Surrogate-model predictions

- film of cubic LaNi$_{2}$(100) on B1 LaBi(100): ML-predicted r2SCAN+rVV10 work of separation 1.48 J/m²
- film of cubic LuPd(100) on ζ-Fe2N-type W$_{2}$C(010): ML-predicted r2SCAN+rVV10 work of separation 4.6 J/m²